A fitted model's guesses for materials that may not exist.

* niobium tungsten silicide NbW6Si6 in P6/mmm: ML-r²SCAN resistivity times mean free path along best axis 14.1 ×10⁻¹⁶ Ω m²
* HfZrSn2Cu2Al2 in P-4m2: ML-r²SCAN resistivity times mean free path along best axis 15.7 ×10⁻¹⁶ Ω m²
* scandium zinc antimonide ScZn5Sb2 in Pbam: ML-r²SCAN resistivity times mean free path along best axis 15.4 ×10⁻¹⁶ Ω m²
* calcium palladium aluminum silicide Ca2PdAl4Si3 in R3m: ML-r²SCAN resistivity times mean free path along best axis 20.9 ×10⁻¹⁶ Ω m²
* YNb5Ni6 intermetallic in P2/m: ML-r²SCAN resistivity times mean free path along best axis 11.0 ×10⁻¹⁶ Ω m²
* Sr2CoIr3Pb intermetallic in I4/mmm: ML-r²SCAN resistivity times mean free path along best axis 20.2 ×10⁻¹⁶ Ω m²
* CaPtGa3 intermetallic in I4mm: ML-r²SCAN resistivity times mean free path along best axis 11.2 ×10⁻¹⁶ Ω m²
* NiRhY intermetallic in P2_1/c: ML-r²SCAN resistivity times mean free path along best axis 18.4 ×10⁻¹⁶ Ω m²
* La3CuMn2O9 in P-3m1: ML-r2SCAN+U resistivity times mean free path along best axis 66.5 ×10⁻¹⁶ Ω m²
* LaIrSn2 intermetallic in I-42d: ML-r²SCAN resistivity times mean free path along best axis 29.7 ×10⁻¹⁶ Ω m²
* Sr8PdZn3 intermetallic in P2: ML-r²SCAN resistivity times mean free path along best axis 38.1 ×10⁻¹⁶ Ω m²
* RbNa3Ga8Ni9Pd3 in P-31m: ML-r²SCAN resistivity times mean free path along best axis 13.4 ×10⁻¹⁶ Ω m²
* manganese titanium sulfide MnTi2S4 in C2/m: ML-r²SCAN resistivity times mean free path along best axis 29.7 ×10⁻¹⁶ Ω m²
* barium thallium gallium germanide Ba2Tl4Ga3Ge in P-4m2: ML-r²SCAN resistivity times mean free path along best axis 16.6 ×10⁻¹⁶ Ω m²
* Al7Si5Sn5Te7 in C2/m: ML-r²SCAN resistivity times mean free path along best axis 71 ×10⁻¹⁶ Ω m²
* barium strontium magnesium nitride Ba12Sr8Mg5N5 in P2/m: ML-r²SCAN resistivity times mean free path along best axis 52.9 ×10⁻¹⁶ Ω m²
* ZrScCo9Rh intermetallic in P4/mmm: ML-r²SCAN resistivity times mean free path along best axis 13.0 ×10⁻¹⁶ Ω m²
* Y2MgCu3 intermetallic in P-3m1: ML-r²SCAN resistivity times mean free path along best axis 14.7 ×10⁻¹⁶ Ω m²
* Y6Ho12Sb6Te9Se2S in Fmm2: ML-r2SCAN+rVV10 resistivity times mean free path along best axis 22.4 ×10⁻¹⁶ Ω m²
* SrGaCr3 intermetallic in I4mm: ML-r²SCAN resistivity times mean free path along best axis 18.6 ×10⁻¹⁶ Ω m²
* V4TiMn3 intermetallic in P4/mmm: ML-r²SCAN resistivity times mean free path along best axis 10.6 ×10⁻¹⁶ Ω m²
* ScPdAu intermetallic in Cmcm: ML-r²SCAN resistivity times mean free path along best axis 11.8 ×10⁻¹⁶ Ω m²
* strontium cobalt silicide SrCo3Si2 in P6/mmm: ML-r²SCAN resistivity times mean free path along best axis 7.5 ×10⁻¹⁶ Ω m²
* SrCs3V3 in R-3: ML-r2SCAN+rVV10 resistivity times mean free path along best axis 58.9 ×10⁻¹⁶ Ω m²